ML estimates for materials that may not exist:

Within ML-HSE06 hybrid DFT, AlBO4Sr (space group Pccn) is found to have a predicted energy band gap of 6.24 eV.
Within ML-HSE06 + spin-orbit coupling, the Si0.3125Ge0.6875/Ge heterojunction grown on GaAs(001) (remark: this method failed a lab check) is found to have a conduction band offset Ec(second layer) − Ec(first layer) of 0.09 eV.
Within ML-r2SCAN meta-GGA, ZnSiGePbO6 (space group P4) is found to have a direction-averaged coefficient of linear thermal expansion (CLTE) at room temperature of 6.9 ppm/K.
Within ML-HSE06 hybrid DFT, As3Cr6Mn2O48P9Te4 (space group P21/c) is found to have a predicted energy band gap of 3.20 eV.